Estimated by a model fitted to DFT

{"formula": "I-43d Cu15Si4(110) covered by P213 RhSi(110)", "xc": "estimated r²SCAN+rVV10", "interfacial work of separation [J m-2]": 3.07}